Estimates, from a fitted model

Columns: ML-estimated heat of formation [eV per atom]; ML-estimated average volume per atom [Å³]; ML-estimated melting temperature [K]; ML-estimated thermal conductivity [W/(m K)]; ML-estimated incompressibility [GPa]
Na2NiF6 (Fm-3m) -2.26 12.42 755 2.21 29.8
In0.02Zr0.98N1.33 -1.73 11.18 2573 5.6 211
CsSmI4 -1.70 46.7 953 0.404 10.8
Rb3P7Ba2O21 -2.71 15.87 1155 1.20 35.3
Al3W2N7 -0.88 12.35 1825 11.9 154
YbInOs2 -0.15 18.11 1928 13.0 166
Ti2Fe3Ge -0.48 13.19 1746 12.4 168
Ta2.99Pt1.01 -0.39 17.12 2614 8.9 259